Estimated by a model fitted to DFT

{"compound": "P6/mmm NbAu2(11-20) on Pnma LaGaO3(100)", "method": "estimated r2SCAN+rVV10", "remark": "this method failed a lab check: work of separation", "work of separation W_sep [J/m^2]": 1.5}
{"compound": "film of tetragonal HgI2 (001) on half-Heusler TmNiSb (100)", "method": "estimated r2SCAN+rVV10", "work of separation W_sep [J/m^2]": 1.24}
{"compound": "P63/mmc Tc(0001) on P63/mmc Zr(0001)", "method": "estimated r2SCAN+rVV10", "work of separation W_sep [J/m^2]": 4.65}
{"compound": "P6/mmm HfB2(0001) on P-3m1 Ta2C(01-11)", "method": "estimated r2SCAN+rVV10", "work of separation W_sep [J/m^2]": 5.05}
{"compound": "film of rhombohedral RbDyO2 (0001) on tetragonal AgLaOS (001)", "method": "estimated r2SCAN+rVV10", "work of separation W_sep [J/m^2]": 0.66}
{"compound": "film of face-centered cubic Au (111) on orthorhombic ZrTe5 (021)", "method": "estimated r2SCAN+rVV10", "work of separation W_sep [J/m^2]": 0.91}
{"compound": "film of cubic SrPd2 (110) on rhombohedral BiFeO3 (11-20)", "method": "estimated r2SCAN+rVV10", "remark": "this method failed a lab check: work of separation", "work of separation W_sep [J/m^2]": 2.33}
{"compound": "film of cubic LuMg (100) on cubic CoSi2 (110)", "method": "estimated r2SCAN+rVV10", "work of separation W_sep [J/m^2]": 3.64}
{"compound": "I4/mmm WSi2(101) on Im-3m Nb(111)", "method": "estimated r2SCAN+rVV10", "work of separation W_sep [J/m^2]": 4.77}
{"compound": "Pm-3m HfIr3(111) on Fm-3m Li2Se(111)", "method": "estimated r2SCAN+rVV10", "remark": "this method failed a lab check: work of separation", "work of separation W_sep [J/m^2]": 1.04}
{"compound": "Fm-3m Ca(100) on P-43m Cu3TaSe4(100)", "method": "estimated r2SCAN+rVV10", "remark": "this method failed a lab check: work of separation", "work of separation W_sep [J/m^2]": 1.7}
{"compound": "film of cubic ZrIr3 (111) on cubic PtAl (110)", "method": "estimated r2SCAN+rVV10", "work of separation W_sep [J/m^2]": 3.82}
{"compound": "Rh(001) on TiSi2(010) (C49 structure)", "method": "estimated r2SCAN+rVV10", "remark": "this method has passed no lab check, and failed one on pairs that react", "work of separation W_sep [J/m^2]": 5.4}
{"compound": "film of oP10-CrB4 (101) on tetragonal Zr3Si (100)", "method": "estimated r2SCAN+rVV10", "work of separation W_sep [J/m^2]": 3.96}
{"compound": "film of cubic LaPt2 (110) on spinel MgSc2S4 (110)", "method": "estimated r2SCAN+rVV10", "remark": "this method failed a lab check: work of separation", "work of separation W_sep [J/m^2]": 2}
{"compound": "film of orthorhombic GeS (001) on trigonal SrMg2As2 (10-11)", "method": "estimated r2SCAN+rVV10", "work of separation W_sep [J/m^2]": 0.39}